Calculated results with some random noise added

monoclinic HfO₂ (P2₁/c, monoclinic), In_Hf–Si_Hf complex / approximate HSE (remark: some electrons of In_Hf–Si_Hf(-2) may be the host's own) / binding energy of the complex for In_Hf⁻¹ + Si_Hf⁻¹ -> (In_Hf-Si_Hf)⁻² (positive if bound): -0.05 eV
alpha-Al₂O₃ (R3̄c, rhombohedral), Mg_Al–Si_Al complex / approximate HSE / binding energy of the complex for neutral pair from neutral constituents (positive if bound): 7.74 eV